Output of a DFT surrogate for possibly hypothetical materials (not first-principles results).

ML-r2SCAN+rVV10 run on BiInTeO6(0001) surface [P312] finished: ionisation energy = 5.70 eV
ML-BEEF-vdW, on RPBE's structures run on PrMgRu(210) surface [Pnma] finished: CO adsorption energy (BEEF-vdW) = -2.09 eV
ML-r²SCAN run on Bi in Ta at 750 K finished: free energy of solute segregation to grain boundaries = -0.71 eV
ML-r2SCAN+rVV10 run on RaICl [Pnma], at 300 K finished: phonon thermal conductivity of the isotopically pure crystal = 0.87 W m⁻¹ K⁻¹
ML-r2SCAN with HSE06's shift run on amorphous Zn61Cr22Si17 oxide (remark: a learned potential made the glass; this method failed a lab check) finished: predicted Tauc bandgap E_g = 3.58 eV
ML-r²SCAN run on B3Te6MoAs9 [I-4] finished: mean κ_lat at 300 K with no phonon–isotope scattering (r2SCAN phonon BTE) = 6.1 W m⁻¹ K⁻¹
ML-r2SCAN+rVV10 run on BL BiCl3 (remark: this method failed a lab check) finished: W_sep = 0.192 J m⁻²
ML-r²SCAN run on NiCu2Zn2 [P-31c] finished: G = 47.8 GPa
ML-r2SCAN+rVV10 run on BaNd2Te4(110) surface [P2/m] finished: surface energy γ = 0.52 J m⁻²
ML-r2SCAN+rVV10 with HSE06 band edges run on P-62m Yb3Si5(10-10) on Cmcm BaPdS2(110) (remark: this method failed a lab check) finished: Schottky barrier Φ_n = 0.05 eV
ML-r2SCAN+rVV10 run on melt-quenched amorphous Ge33Nb28Te39 (remark: a learned potential made the glass) finished: Young's modulus (Y) = 46.7 GPa
ML-r2SCAN+D4 run on InGaSe3S2 [Cc] finished: compression modulus = 22.2 GPa